Predictions of a model fitted to DFT for materials that may not exist.

Within ML-HSE06 hybrid DFT, the point defect C_N in BaSiN₂ in #14 (remark: further charges may be stable) is found to have a (0/-) thermodynamic transition level above the valence band edge of 1.3 eV.
The point defect N_S in Bi₂Te₂S in #166 was studied in ML-HSE06 hybrid DFT (remark: further charges may be stable), where its (0/-) thermodynamic transition level above the valence band edge equals 0.0 eV.
The point defect C_N in SnMg₂GeN₄ in #31 was studied in ML-HSE06 hybrid DFT (remark: further charges may be stable), where its (0/-) thermodynamic transition level above the valence band edge equals 1.8 eV.
Within ML-r2SCAN with HSE06 band edges, the point defect Ga_O in SnCu₃Ba₄O₉ in #223 (remark: further charges may be stable) is found to have a (0/-) thermodynamic transition level above the valence band edge of 1.8 eV.
S on Ga's site in Cu2GaBS4 in I-4 was studied in ML-r2SCAN with HSE06 band edges (remark: further charges may be stable), where its (0/-) thermodynamic transition level above the valence band edge equals 1.0 eV.
Interstitial Mg in NbS3 in P21/c was studied in ML-r2SCAN+rVV10 with HSE06 band edges (remark: further charges may be stable), where its (0/-) thermodynamic transition level above the valence band edge equals 1.0 eV.
The point defect K_Ba in BaZn₂Se₃ in #44 was studied in ML-DD-RSH-CAM (remark: further charges may be stable), where its (0/-) thermodynamic transition level above the valence band edge equals 0.2 eV.
Within ML-HSE06 hybrid DFT, N on Se's site in AlSiSe3 in P-31m (remark: further charges may be stable) is found to have a (0/-) thermodynamic transition level above the valence band edge of 0.7 eV.
Mg on Al's site in Ca3Al3NbSi2O14 in P321 was studied in ML-DD-RSH-CAM (remark: further charges may be stable), where its (0/-) thermodynamic transition level above the valence band edge equals 2.5 eV.
The point defect Mn_Ti in orthorhombic TiLa₂O₅ was studied in ML-r2SCAN with HSE06 band edges (remark: further charges may be stable), where its (0/-) thermodynamic transition level above the valence band edge equals 2.5 eV.
The point defect Cu_As in As₂CuSbO₆ in #14 was studied in ML-r2SCAN with HSE06 band edges (remark: further charges may be stable), where its (0/-) thermodynamic transition level above the valence band edge equals 1.2 eV.
Within ML-DD-RSH-CAM, Al on Si's site in AgCuCdSiSe4 in I-4 (remark: further charges may be stable) is found to have a (0/-) thermodynamic transition level above the valence band edge of 0.4 eV.
The point defect Sn_Bi in Bi₂Se₃ in #62 was studied in ML-HSE06 hybrid DFT (remark: further charges may be stable), where its (0/-) thermodynamic transition level above the valence band edge equals 0.6 eV.
The point defect Ni_Ga in Ga₅Lu₃O₁₂ garnet was studied in ML-HSE06 hybrid DFT (remark: further charges may be stable), where its (0/-) thermodynamic transition level above the valence band edge equals 1.9 eV.
The point defect S_Li in Li₅Si₂Ge₃B₅S₂₀ in #2 was studied in ML-r2SCAN+rVV10 with HSE06 band edges (remark: further charges may be stable), where its (0/-) thermodynamic transition level above the valence band edge equals 1.5 eV.
Within ML-HSE06 hybrid DFT, the point defect Mg_Y in YSr₂Sb₃Te₈ in #12 (remark: further charges may be stable) is found to have a (0/-) thermodynamic transition level above the valence band edge of 0.0 eV.